According to ML-r2SCAN with HSE06's shift, glassy La<sub>2</sub>O<sub>3</sub>–SiO<sub>2</sub>–Ta<sub>2</sub>O<sub>5</sub> (48.4 mol% La<sub>2</sub>O<sub>3</sub>, 41.3 mol% SiO<sub>2</sub>, 10.3 mol% Ta<sub>2</sub>O<sub>5</sub>) (remark: a learned potential made the glass; this method failed a lab check) has a RI at 633 nm of 1.946. According to ML-r2SCAN with HSE06's shift, glassy Al<sub>2</sub>O<sub>3</sub>–Li<sub>2</sub>O (64 mol% Al<sub>2</sub>O<sub>3</sub>, 36 mol% Li<sub>2</sub>O) (remark: a learned potential made the glass; this method failed a lab check) has a RI at 633 nm of 1.625. According to ML-r2SCAN with HSE06's shift, glassy In<sub>2</sub>O<sub>3</sub>–GeO<sub>2</sub> (66.7 mol% In<sub>2</sub>O<sub>3</sub>, 33.3 mol% GeO<sub>2</sub>) (remark: a learned potential made the glass; this method failed a lab check) has a RI at 633 nm of 2.064. At the ML-r2SCAN with HSE06's shift level, amorphous O53B13Si24N10 at 2.854 g/cm³ (remark: a learned potential made the glass; this method failed a lab check) shows a RI at 633 nm of 1.758.